Surrogate-model predictions

Compound, Space group, Case, Method, Remark, Result
zinc-blende ZnS, "F-43m, No. 216", La-Ti pair (La_Zn–Ti_Zn), ML-predicted HSE, -, binding energy (positive if they attract) (La_Zn(+1) + Ti_Zn(0) → La_Zn–Ti_Zn(+1)) 0.23 eV
zinc-blende Si0.5Ge0.5, -, "Bi-P pair (Bi_Ge–P_Ge), an ordered alloy", estimated HSE, -, binding energy (positive if they attract) (between neutral defects) 0.19 eV
rhombohedral lanthanum aluminum oxide, "R-3c, No. 167", Be-Mn pair (Be_La–Mn_La), estimated HSE, -, binding energy (positive if they attract) (Be_La(-1) + Mn_La(+1) → Be_La–Mn_La(0)) 0.6 eV
HfZrO4, Pc, "Mn on Zr's site next to interstitial O, an ordered alloy", ML-HSE, -, binding energy (positive if they attract) (Mn_Zr(-2) + O_i(-2) → Mn_Zr–O_i(-4)) -0.14 eV
gallium(III) nitride, "P6_3mc, No. 186", "H hopping between interstitial positions, wurtzite, -1 charge state", estimated r²SCAN, -, migration barrier 1.7 eV
bixbyite indium sesquioxide, -, Be-Zr pair (Be_In–Zr_In), surrogate HSE, shallow levels aren't counted, transition level above valence band (+2/+1) 0.59 eV
ZrSiO4, I41/amd, Cl on O's site next to interstitial Ni, ML-HSE, shallow levels aren't counted, transition level above valence band (-1/-2) 6.41 eV
3C-carborundum, "F-43m, No. 216", Be-N pair (Be_Si–N_i), ML-estimated HSE, -, binding energy (positive if they attract) (between neutral defects) 3.35 eV
sinoite (disilicon dinitride oxide), -, Al-F pair (Al_Si–F_i), ML-estimated HSE, shallow levels aren't counted, transition level above valence band (0/-1) 1.6 eV
tetragonal strontium titanium oxide, -, Na-S pair (Na_Sr–S_O), ML-predicted HSE, shallow levels aren't counted, transition level below conduction band (+5/+3) 2.21 eV
indium(III) phosphide, "F-43m, No. 216", "Ru hopping between interstitial positions, zinc-blende, neutral", ML-estimated r²SCAN, -, migration barrier 0.98 eV
monoclinic hafnium dioxide, "P2_1/c, No. 14", Be-Nb pair (Be_Hf–Nb_Hf), ML-predicted HSE, shallow levels aren't counted, transition level above valence band (+1/-1) 1.19 eV
zinc(II) oxide, "P6_3mc, No. 186", "Br hopping between interstitial positions, wurtzite, +3 charge state", ML-r²SCAN, -, migration barrier 0.94 eV
h-boron nitride, "P6_3/mmc, No. 194", N-Si pair (N_B–Si_B), ML-HSE, -, binding energy (positive if they attract) (Fermi level at the valence band's top) -0.99 eV
zinc-blende GaAs, F-43m, Ca on Ga's site next to F on As's site, estimated HSE, shallow levels aren't counted, transition level above valence band (+1/-1) 0.96 eV
rutile stannic oxide, "P4_2/mnm, No. 136", Te-vacancy pair (Te_O–Va_Sn), ML-HSE, -, binding energy (positive if they attract) (Te_O(0) + v_Sn(-1) → Te_O–v_Sn(-1)) 4.53 eV